{"formula": "AgCaVO4", "sg": "Pnma", "case": "vanadium vacancy", "xc": "ML-r2SCAN with HSE06 band edges", "remark": "further charges may be stable", "transition level ε(0/-) measured from the VBM [eV]": 1.51}
{"formula": "La2ScHfGa8", "sg": "P6/mmm", "case": "(10-12) surface", "xc": "ML-PBEsol", "work function [eV]": 3.89}
{"formula": "CdZnSn2As4", "sg": "I-4", "xc": "ML-r2SCAN+rVV10", "bulk modulus [GPa]": 61}
{"formula": "TiNi", "sg": "Pm-3m", "case": "(100)-oriented surface", "xc": "ML-r²SCAN", "work function [eV]": 4.43}
{"formula": "K4LiZrAlO6", "sg": "Pbca", "xc": "ML-HSE06", "optical permittivity ε_opt": 2.67}
{"formula": "K2TlLaI6", "sg": "R3", "xc": "ML-r2SCAN+rVV10", "me* [m_e]": 12.4}
{"formula": "Hf-terminated strontium hafnate (101)/ruthenium aluminide (110) interface", "xc": "ML-r2SCAN+rVV10 with HSE06 band edges", "n-type Schottky barrier height [eV]": 2.67}
{"formula": "rutile-type titanium dioxide (101)/nickel monoaluminide (110) interface", "xc": "ML-r2SCAN+rVV10", "remark": "this method failed a lab check", "ideal work of separation (W_sep) [J/m^2]": 1.20}
{"formula": "TaIr3(100)/zinc pyrovanadate (110)", "xc": "ML-r2SCAN+rVV10 with HSE06 band edges", "remark": "this method failed a lab check", "n-type Schottky barrier height [eV]": 0.35}
{"formula": "Zn3MgS4", "sg": "P-43m", "xc": "ML-r²SCAN", "ε(0)": 8.0}
{"formula": "amorphous K0.47Si0.43Hf0.1Ox", "xc": "ML-r2SCAN+rVV10", "remark": "a learned potential made the glass", "energy of formation ΔEf [eV/atom]": -2.85}
{"formula": "B2(CN2)3", "sg": "R-3c", "case": "B on the N site", "xc": "ML-r2SCAN with HSE06 band edges", "remark": "further charges may be stable", "transition level ε(0/-) measured from the VBM [eV]": 3.11}
{"formula": "CaLa2ZrO6", "sg": "P21/c", "xc": "ML-HSE06", "ε(0)": 31.0}
{"formula": "I41/amd TiO2(112) on Fm-3m BaO(100), fit 2", "xc": "ML-r2SCAN+rVV10 with HSE06 band edges", "barrier height for holes going from TiO2 to BaO [eV]": -2.86}
{"formula": "MnGeN2", "sg": "Pna21", "case": "Mn migration by the interstitial mechanism, charge: 2, path: the easiest", "xc": "ML-r2SCAN on a learned potential's paths", "migration barrier Em [eV]": 0.90}
{"formula": "AlGaSb (Al content 12.5%)/InAsSb (Sb content 25%) heterostructure on a (001) InP substrate", "xc": "ML-HSE06 with spin–orbit coupling", "remark": "this method failed a lab check", "barrier height for electrons going from Al0.125Ga0.875Sb to InAs0.75Sb0.25 [eV]": -0.98}